According to ML-r2SCAN with HSE06 band edges, Co2Si on Si(111) (remark: this method failed a lab check) has an electron barrier of 0.55 eV. At the ML-r2SCAN with HSE06 band edges level, the Ti$_3$Cu$_4$/InP(001) interface (remark: this method failed a lab check) shows an electron barrier of 0.27 eV. According to ML-r2SCAN with HSE06 band edges, the BaSi/F-terminated diamond(111) interface (remark: this method failed a lab check) has an electron barrier of 0.41 eV. At the ML-r2SCAN with HSE06 band edges level, the Ni$_2$In/Ga$_2$AsP(001) interface (remark: this method failed a lab check) shows an electron barrier of 1.13 eV. According to ML-r2SCAN with HSE06 band edges, the VPt$_2$/GaAs(001) interface (remark: this method failed a lab check) has an electron barrier of 0.67 eV. At the ML-r2SCAN with HSE06 band edges level, PtPb4 on InGaP2(001) (remark: this method failed a lab check) shows an electron barrier of 1.03 eV. According to ML-r2SCAN with HSE06 band edges, the Zr$_3$In/ZnO(10$\bar{1}$0) interface (remark: this method failed a lab check) has an electron barrier of -0.26 eV. According to ML-r2SCAN with HSE06 band edges, the Pt$_2$Si/AlN(000$\bar{1}$) interface (remark: this method failed a lab check) has an electron barrier of 2.54 eV. According to ML-r2SCAN with HSE06 band edges, the ZrH/Ge(110) interface (remark: this method failed a lab check) has an electron barrier of 0.55 eV. According to ML-r2SCAN with HSE06 band edges, Nb6C5 on CdZnTe2(110) (remark: this method failed a lab check) has an electron barrier of 0.49 eV. According to ML-r2SCAN with HSE06 band edges, the LaC$_2$/AlGaN$_2$(0001) interface (remark: this method failed a lab check) has an electron barrier of 0.77 eV. According to ML-r2SCAN with HSE06 band edges, the Ag$_3$In/Si(111) interface, with Sn segregation (remark: this method failed a lab check) has an electron barrier of 0.66 eV.